Estimates, from a fitted model

ML-estimated bandgap [eV]
Ca4Li2Ta2P2O15 = 5.07
K3In2P3S12 = 2.63
ZnSiAs0.6P1.4 (I-42d, #122) = 2.01
RbSm2Tl3Te5 = 1.11
SrGeP2 = 1.62
VIrGe (F-43m, #216) = 0.92
KBa2Ta3Al4S16 = 2.24
Rb3Ca2ClF10 = 6.44
selenium(IV) fluoride = 5.94
YMn(CrO4)2 = 1.45
Cs2Ga2Te5 = 1.40
Al3ZnInSiO9 = 5.53
Mg0.9Zn0.1S = 4.75
Bi5LiO19Se7 = 3.59
ZnW0.4Te0.6O4 = 3.56
Sr2CrS0.6O3.4 = 1.60
Nd2Te4SeO14 = 3.83
Cs3Nb2AsS11 = 2.01
Na4Hg0.9Cd0.1P2 = 1.47
AlInHgSe4 = 1.98
AgZr2S4 = 1.37
Ba3Sb2TeO9 = 3.13
SrGaSiF (P3m1, #156) = 0.91
PbS0.95Te0.05 = 0.45